Machine-learning estimates for known or invented materials.

ML-HSE06 with spin-orbit coupling where it matters, over all directions run on rhombohedral NaVSe2 (#166) finished: electron effective mass = 1.49 m_0
ML-r²SCAN+rVV10 run on R-3m RbNdO2(10-14) on I-42m Ag2ZnSnS4(001) (remark: this method failed a lab check) finished: separation work = 0.74 J m⁻²
ML-HSE06 hybrid DFT run on triclinic SrYScO4 (#2) finished: predicted bandgap = 5.35 eV
ML-r2SCAN meta-GGA run on TaCo4Al3 (I4/mmm), (111) surface finished: E_vac − E_F = 4.43 eV
an ML model of a dielectric-dependent hybrid with spin–orbit coupling run on LaScO3/PbZrO3 heterostructure on PbZr0.75Sn0.25O3(001) (remark: this method failed a lab check) finished: conduction band offset (second layer relative to the first layer) = -1.75 eV
ML-r²SCAN+rVV10 with HSE06 band edges run on ZnSnF6(01-12) (R-3)/CaSe(100) (Fm-3m) interface finished: valence band offset (film relative to the substrate) = -5.46 eV
ML-HSE06 hybrid DFT run on monoclinic Gd2W3O12 finished: predicted bandgap = 5.35 eV
ML-r2SCAN meta-GGA run on Sc5Si3 on AlGaN2(0001) finished: interface energy E_int = -0.57 J m⁻²
ML-r²SCAN+rVV10 run on melt-quenched amorphous Hf31.3Al5Ca2.3O39.3N22.1 (remark: a learned potential made the glass) finished: energy of formation = -2.90 eV/atom
ML-r²SCAN+rVV10 run on Zn2VAl (Fm-3m), (331) surface finished: E_vac − E_F = 4.42 eV
an ML model of a dielectric-dependent hybrid with spin–orbit coupling run on β-Al0.75In0.25GaO3/β-Al1.5In0.25Ga0.25O3 heterostructure on β-Al0.25In0.25Ga1.5O3(001) (remark: this method failed a lab check) finished: conduction band offset (second layer relative to the first layer) = 0.41 eV
ML-r2SCAN meta-GGA run on tetragonal Cu5ZnP (#123) finished: room-temperature resistivity = 9.1 uOhm cm
ML-r²SCAN+rVV10 run on Ba3MgNb2O9(10-12) (P-3m1)/SmSF(001) (P4/nmm) interface (remark: this method failed a lab check) finished: separation work = 1.22 J m⁻²
ML-r²SCAN+rVV10 run on I4/mcm Ir3Si(101) on R-3m LiRhO2(10-14) (remark: this method failed a lab check) finished: separation work = 2.72 J m⁻²
ML-HSE06 with spin-orbit coupling where it matters, averaged at 300 K, over all directions run on orthorhombic RuTeSe (#43), carriers: holes finished: direction-averaged hole mass from HSE06 = 0.65 m_0
ML-r2SCAN meta-GGA run on monoclinic SrSnI4 (#10) finished: r2SCAN high-frequency relative permittivity = 4.49